Machine-learning estimates for real and hypothetical materials (not simulated directly):

With ML-r2SCAN+rVV10, we obtain for Cs5Rb15EuEr3O16 (space group P63) a hole mass of 13.5 m_e.
Calculations on a P-on-S substitution (P(S)) in Y3ONS2 (space group C2/m) with ML-HSE06 (remark: further charges may be stable) yield a transition level above valence band (0/-1) of 1.24 eV.
With ML-r2SCAN with HSE06 band edges, we obtain for As on P's site in CaGa2P2 (space group P63/mmc) (in the growth that favours it most) (remark: further charges may be stable) a formation energy with Fermi level in mid gap of 0.00 eV.
With ML-r2SCAN+rVV10, we obtain for Mg5CdTe5Se (space group P-42m) a mean electron mass of 0.215 m_e.
With ML-r2SCAN, we obtain for the (001) Sr2V2O7 surface (space group P-1) (from the bulk band edges) an ionization energy of 6.71 eV.
With ML-r2SCAN with HSE06 band edges, we obtain for ZrNi3 on diamond(110) (remark: this method failed a lab check) an electron barrier of 4.32 eV.
With ML-r2SCAN, we obtain for HfSi2O4·H2O (space group C2/m) a bulk modulus of 65 GPa.
Calculations on W(110) [Im-3m] with a Na2S(110) [Fm-3m] overlayer with ML-r2SCAN+rVV10 (remark: this method failed a lab check) yield a work of separation of 1.49 J/m².
With ML-r2SCAN, we obtain for Cd2Nb2O7 (space group P-1) a hole mass of 4.2 m_e.
With ML-r2SCAN+rVV10, we obtain for CdGeAs2(101) [I-42d] with a Ti5Te4(100) [I4/m] overlayer (remark: this method failed a lab check) a work of separation of 0.47 J/m².
With ML-r2SCAN+D3, we obtain for melt-quenched amorphous Se51Si25Ge24 (remark: a learned potential made the glass) a predicted gap without tail states of 1.69 eV.
With an ML model of a dielectric-dependent hybrid + SOC, we obtain for BiInO3/LaGa0.25Sc0.75O3 on LaInO3(001) (remark: this method failed a lab check) an electron barrier from the first layer into the second of 2.07 eV.